Machine-learned estimates follow: all values approximate what the named method would give, and none is a calculation or measurement. Some random noise has been added.

We report the ML-HSE06 overall binding energy for a cluster of three As and one Ge substituted next to a vacancy in silicon (remark: all defects neutral) as 5.5 eV.
ML-r2SCAN predicts the solute segregation energy (energy with the dopant at its preferred interface site less that with it in the semiconductor) for a substitutional Al atom at the buried interface of RhSi-covered Ge(110) (remark: an idealized interface) to be -1.38 eV.
Here the defect binding energy (pair and separate parts all uncharged, positive means bound) for the nearest-neighbour pair of the Zr vacancy and one H atom in an interstitial position in HfZrO4 is given by ML-HSE06 as about 4.8 eV.
In the case of Pt3Sn(111) on V-ended aluminium diboride-type VB2(0001) with 11.0 Ti atoms per square nanometre between them (remark: not checked against measurements), the interfacial work of separation from ML-r2SCAN is 4.9 J/m².
In the ML-r2SCAN description of Be(0001) on B-ended NbB2(0001) (aluminium diboride structure) with 0.08 ML of P where the two meet (remark: not checked against measurements), the relaxed film-substrate work of separation is 0.83 J/m².
If ML-HSE06 is used for a cluster of one Sn and one Si substituted next to a vacancy in germanium (remark: all defects neutral), the resulting cumulative binding energy is about 0.93 eV.
